Machine-learning estimates, not calculations

Crystal; Symmetry; Case; Functional; Result
baddeleyite-type HfO2; -; phosphorus at an oxygen site next to a silicon atom occupying a hafnium site; estimated HSE06; binding energy of the complex formed via P_O(+7) + Si_Hf(0) → P_O–Si_Hf(+7) 2.85 eV
3C-SiC; F-43m; 1NN complex of H at an interstitial site with a single Sc atom replacing C; estimated HSE06; binding energy (positive if they attract) (Sc_C(+1) + H_i(+1) → Sc_C–H_i(+2)) 1 eV
hexagonal BN; -; single Be atom replacing B immediately neighbouring one Sn atom in place of a host B atom; ML-estimated HSE06; pair binding energy at total charge -2 -0.33 eV
β-Ga2O3; C2/m; Ag on Ga's site next to Mo on Ga's site; surrogate HSE06; association energy for Ag_Ga(0) + Mo_Ga(+2) → Ag_Ga–Mo_Ga(+2) 1.14 eV
wurtzite AlN; -; Ga_Al-Sn_Al pair; ML-estimated HSE06; binding energy with the Fermi level at the conduction band's bottom 0.06 eV
zinc-blende InP; -; N on P's site next to interstitial Ni; ML-HSE06; pair binding energy for a Fermi level at the conduction band's bottom 0.3 eV
2H-MoS2; P63/mmc; Zn_Mo-C_i complex; ML-estimated HSE06; stabilization energy of the pair in Zn_Mo(-1) + C_i(+2) → Zn_Mo–C_i(+1) 2.27 eV
InGaZnO4; P2/m; Al_Ga substitutional defect in the first coordination shell of Si occupying one Zn site, an ordered alloy; ML-predicted HSE06; binding energy with pair and constituents neutral 0.01 eV
Hf0.5Zr0.5O2 in hafnia's polar orthorhombic form, with Hf and Zr in alternate (001) planes; -; carbon on the zirconium site paired with a lanthanum atom occupying a hafnium site; ML-predicted HSE06; pair binding energy (C_Zr(+2) + La_Hf(0) → C_Zr–La_Hf(+2)) 1.38 eV
rhombohedral LaAlO3; -; Li on Al's site next to Sn on Al's site; ML-HSE06; binding energy (positive if they attract) (Fermi level at mid-gap) 0.39 eV
zinc-blende CdTe; F-43m; 1NN complex of one Ta atom in place of a host Cd atom with a single P atom replacing Te; surrogate HSE06; binding energy (positive if they attract) (P_Te(-1) + Ta_Cd(+1) → P_Te–Ta_Cd(0)) 0.5 eV
low quartz (SiO2); -; 1NN complex of the N_O substitutional defect with Ca on the Si sublattice; ML-HSE06; equilibrium binding energy at the conduction band's bottom -1.99 eV